- ScCu4Au [No. 216]: ML-DFT (r2SCAN) magnetization M 0.000 Bohr magnetons per atom
- Tl5S5Br [No. 31], for T = 300 K: ML-DFT (r2SCAN) lattice thermal conductivity 0.41 W/(m·K)
- Y2KCuO4 [No. 187]: ML-DFT (r2SCAN) (k_t²)_max 0.14 %
- Sr2PdO3(001) with a SrHCl(101) overlayer: ML-r²SCAN+rVV10 interface dipole potential 1.13 eV
- Bi10O12(MoO4)3 [No. 5]: ML-DFT (r2SCAN) effective longitudinal optical phonon frequency 42.3 meV
- Gd14WO24 [No. 1]: ML-r²SCAN + spin-orbit coupling valence-band spin splitting Δ_v 4.03 meV
- ZnGeV2O8 [No. 147]: ML-DFT (r2SCAN) longitudinal sound velocity v_L 4.88 km s⁻¹
- Sc3BeCrS7 [No. 173]: ML-r²SCAN shifted to the HSE06 gap refractive index n_c at 589 nm 3.21
- AgY5In6 [Immm]: ML-DFT (r2SCAN) T_vis of a 10 nm film 20.1 %
- Ti2Rh2BiGe [Pm]: ML-DFT (r2SCAN) cohesive energy with SOC 4.92 eV atom⁻¹
- KYCdF6 [No. 163]: ML-r²SCAN+rVV10 shifted to the HSE06 gap birefringence at a wavelength of 589 nm 0.029
- Ag2TeSeS2 [No. 9]: ML-DFT (r2SCAN) R (below E_g) 0.261
- Ta(110)/Mo-terminated SrMoO3(001) (cubic perovskite structure): ML-r²SCAN+rVV10 (remark: this method failed a lab check) contact angle 76 °
- Ti3Pt4Bi2Si2 [P1]: ML-DFT (r2SCAN) polaron binding energy E_p (holes) 7.4 meV
- Nb4MoSi3 [No. 140]: ML-DFT (r2SCAN) unscreened Drude ħω_p 3.14 eV
- AgScV2O7 [No. 5]: ML-DFT (r2SCAN) longitudinal sound velocity v_L 5.96 km s⁻¹
- Mn2Mo3Ge4 [No. 62]: ML-DFT (r2SCAN) negative ratio of transverse to axial strain 0.279
- SrMg9Pd2 [No. 141]: ML-DFT (r2SCAN) longitudinal sound velocity v_L 4.80 km s⁻¹
- Mg3Hf4TiN8 [No. 166]: ML-DFT (r2SCAN) quasi-static Q_LSPR (−ε_1/ε_2) at 633 nm 0.00
- Sc6CoP2S3 [C2/m]: ML-DFT (r2SCAN) reflectivity for light of wavelength 650 nm 35.4 %
- Li2RhGeO6 [No. 34]: ML-DFT (r2SCAN) elastic constant C12 77 GPa
- CaMg6Al [No. 38]: ML-DFT (r2SCAN) ω_p,min 4.63 eV
- GeTe2 [No. 122], (112)-oriented surface, from the bulk band edges: ML-r²SCAN+rVV10 conduction band minimum below the vacuum level 4.59 eV
- C15H13Cl2NOSe [P-1]: ML-DFT (r2SCAN) r²SCAN bandgap excluding SOC 2.67 eV